Approximate values from a learned model for materials that may not exist (not calculations).

We ran ML-r2SCAN meta-GGA on Ni₄Co₃Ge (No. 139) and found that its highest magnetic moment on any atom is 2.0 Bohr magnetons.

When TiZrPb₂S₆ (No. 6) is calculated with ML-r2SCAN meta-GGA, the hole effective mass along the c axis is 0.8 m₀.

When BaCaS2 (R-3m) is calculated with ML-r2SCAN and r2SCAN+rVV10, the birefringence δ is 0.01.

When CoZn₃Ca₈Si₈O₂₈ (No. 81) is calculated with ML-r2SCAN+U, the highest magnetic moment on any atom is 2.5 Bohr magnetons.